| Crystal | Method | Remark | Electron barrier [eV] |
|---|---|---|---|
| Pm$\bar{3}$m TmAu(100) contact on Fm$\bar{3}$m MgO(100), fit 2 | ML-r²SCAN+rVV10 with HSE06 band edges | this method failed a lab check; 4f levels left out | 2.13 |
| Pnma PtSi(100) contact on R$\bar{3}$m CaCN$_2$(01$\bar{1}$2) | ML-r²SCAN+rVV10 with HSE06 band edges | this method failed a lab check | 2.35 |